These calculated values have been blurred a little, so none is exact.

For a Σ9(221) grain boundary in Ir with Cl for its roomy atom and Cl for its tight atom, the approximate r2SCAN (VASP, on a learned potential's structure, mesh ang: 32) segregation energy per defect is about -3.39 eV.
Within approximate HSE06, the binding energy (positive if they attract) (between neutral defects) for Te on Sb's site next to Zn on Ga's site in zinc-blende GaSb (F-43m) comes to about 1.2 eV.
As for P substituting for Ge in plane 2 (site 2, 4 Ge neighbors) at the a-Ti0.50Ge0.50/Ge interface, sample 1, the segregation energy from the bulk with approximate HSE06 + SOC comes out at about -0.49 eV.
Approximate r2SCAN with HSE06 band edges predicts the hole barrier for YPt3 on InP(001) (remark: this method failed its lab check) to be about 1.3 eV.
According to approximate HSE06, the segregation energy (from the interior of Ge) for Mg in place of Ge or Si at the interface of Ge on Si(110) (1.59×10¹⁴ per cm²) equals about 0.09 eV.
The approximate HSE06 result for the migration barrier (within the (0 0 1) plane) of Ag_i diffusion in wurtzite beryllia (neutral, unpaired electrons: 1) is about 1.2 eV.
Approximate HSE06 predicts the transition level above valence band (-2/-3) for the vacancy–lithium complex (V_Ge–Li_i) in germanium (remark: the atom fills the vacancy) to be 0.3 eV.
Approximate r²SCAN puts the solute-vacancy binding energy (positive if they attract) for gold-vacancy-assisted migration of gold-site zinc in gold at about 0.1 eV.
For reference, the approximate r2SCAN+rVV10 work of separation for a film of cubic Ta(110) on hexagonal Mg3BN3(10-10) (remark: this method failed a lab check: work of separation) is 2.12 J/m².
The approximate HSE06 migration barrier (in all three dimensions) for Li_i diffusion in zinc telluride (+1 charge state) is about 0.3 eV.
Approximate HSE06 puts the binding energy (positive if they attract) (Fermi level at the valence band's top) for Hf on Si's site next to a vacancy of Si in beta-Si3N4 (P63/m) (remark: Hf_Si–v_Si(0) can rearrange into a lower defect; the host may rearrange around Hf_Si–v_Si(0); Hf_Si–v_Si can rearrange into a lower defect; v_Si can rearrange into a lower defect) at about 1.71 eV.
The shift of the electron barrier that approximate r2SCAN (Ansatz, on VASP's structure, cutoff ev: 520) assigns to the Se-doped a-Ni0.50Ge0.50/Ge contact (sample 3, dopant on Ge site 2 in the film, coordination 2 Ni + 3 Ge) is about -0.2 eV.
Approximate r²SCAN puts the lowest energy found relative to the nearest pair (charge 0, 3.55 Å apart) for the beryllium–fluorine complex (Be_Ga–F_O) in β-gallium(III) oxide at about 0.73 eV.
For Sb in place of Ge in the film of an a-Ti0.50(Si,Ge)0.50-on-Si0.5Ge0.5 contact (site 17 of wide sample 3, coordination 5 Ti + 1 Ge + 3 Si), the approximate HSE06 + SOC segregation energy from the bulk is about -0.4 eV.
For reference, the approximate HSE06 + SOC electron barrier from the first layer into the second for the interface of Si1−xGex (x = 0.0625) with Si1−xGex (x = 0.65625), (110) orientation, at the in-plane lattice constant of Ge is 0.45 eV.
For reference, the approximate r²SCAN migration barrier (along [0 0 1]) for Cr_i diffusion in rutile titania (+3 charge state, unpaired electrons: 3) (remark: By the program's test, r2SCAN's top is a crossing of two electronic states, and not a smooth saddle) is 1.70 eV.
